Surrogate-model predictions

At the estimated r²SCAN level, diffusion of interstitial Mn in 4H-SiC in P6₃mc (+1 charge state) shows a migration barrier of 3.25 eV.
According to surrogate HSE06, an As_O-Mo_In pair in bixbyite In₂O₃ in Ia3̄ has a binding energy of the complex ((As_O–Mo_In)•••••• from As_O••• + Mo_In•••, positive if bound) of -2.26 eV.
According to ML-predicted HSE06, a C_Al-Liᵢ pair in alpha-Al₂O₃ in R3̄c has a binding energy of the complex ((C_Al–Liᵢ)••• from C_Al•• + Liᵢ•, positive if bound) of 0.07 eV.
According to estimated HSE06, an As_Ge-V_Si pair in zinc-blende SiGe in F4̄3m (chemically ordered alloy) (remark: shallow levels aren't counted) has a (-/2-) level relative to the valence band maximum of 0.86 eV.
At the surrogate HSE06 level, a Re_Si-Se_N pair in beta-Si₃N₄ (remark: shallow levels aren't counted) shows a (2+/+) level relative to the valence band maximum of 1.88 eV.
At the ML-estimated HSE06 level, an As_Se-Sn_W pair in 2H-WSe₂ in P6₃/mmc (remark: shallow levels aren't counted) shows a (2-/3-) level's depth below the conduction band minimum of 0.17 eV.
According to ML-estimated HSE06, a C_Zr-In_Zr pair in monoclinic ZrO₂ in P2₁/c (remark: shallow levels aren't counted) has a (2+/+) level relative to the valence band maximum of 0.55 eV.
According to surrogate HSE06, an Al_Hf-Crᵢ pair in polar orthorhombic HfO₂ in Pca2₁ has a binding energy of the complex ((Al_Hf–Crᵢ)′ from Al_Hf′ + Crᵢ×, positive if bound) of 0.6 eV.
According to ML-estimated HSE06, a C_F-Ni_Ca pair in alpha-CaF₂ (remark: shallow levels aren't counted) has a (0/-) level's depth below the conduction band minimum of 4.12 eV.
According to estimated HSE06, W on Hf's site next to a vacancy of O in HfZrO4 in Pc (an ordered alloy) (remark: shallow levels aren't counted) has a (0/-) level relative to the valence band maximum of 4.44 eV.
At the estimated HSE06 level, Si on Mo's site next to interstitial Li in 2H-MoS2 in P63/mmc shows a binding energy of the complex (neutral defects, positive if bound) of 1.72 eV.
At the estimated r²SCAN level, diffusion of interstitial Sn in zircon-type ZrSiO₄ in I4₁/amd (+2 charge state) shows a migration barrier of 0.59 eV.